interface between Fe3Mn and a-SiO2 | ML-r2SCAN (remark: a learned potential made the glass) | unrelaxed work of separation 1.49 J/m²
crystalline HfWN2 on amorphous SiO2 | ML-r2SCAN (remark: a learned potential made the glass) | unrelaxed work of separation 0.70 J/m²
interface between crystalline W3MoN4 and a-HfO2 | ML-r2SCAN (remark: a learned potential made the glass) | unrelaxed work of separation 1.74 J/m²
interface between crystalline MoAlC2 and a-ZrO2 | ML-r2SCAN (remark: a learned potential made the glass) | unrelaxed work of separation 2.75 J/m²
TiOs on amorphous ZrO2 | ML-r2SCAN (remark: a learned potential made the glass) | unrelaxed work of separation 3.72 J/m²
interface between largely disordered Ca3Ba and a-Al2O3, with 2 interfacial O atoms per nm² | ML-r2SCAN (remark: a learned potential made the glass) | unrelaxed work of separation 2.88 J/m²
Pt3Os on amorphous HfO2 with 7 O/nm² between them | ML-r2SCAN (remark: a learned potential made the glass) | unrelaxed work of separation 2.14 J/m²
interface between IrTi and a-HfO2 | ML-r2SCAN (remark: a learned potential made the glass) | unrelaxed work of separation 3.34 J/m²
interface between crystalline Mo3AlC4 and a-Al2O3, with 4.5 interfacial O atoms per nm² | ML-r2SCAN (remark: a learned potential made the glass) | unrelaxed work of separation 2.33 J/m²
Pb3Y on amorphous Al2O3 | ML-r2SCAN (remark: a learned potential made the glass) | unrelaxed work of separation 0.89 J/m²
interface between crystalline Ti3AlC4 and a-HfO2 | ML-r2SCAN (remark: a learned potential made the glass) | unrelaxed work of separation 3.55 J/m²
interface between largely disordered SrTa and a-ZrO2 | ML-r2SCAN (remark: a learned potential made the glass) | unrelaxed work of separation 3.72 J/m²